Estimates for ideal, clean interfaces

estimated r2SCAN+rVV10 predicts that GdVO4(110) [I41/amd] on top of Sr2Ge(100) [Pnma] has a work per unit area to separate the interface into two free surfaces of 1.1 J m-2.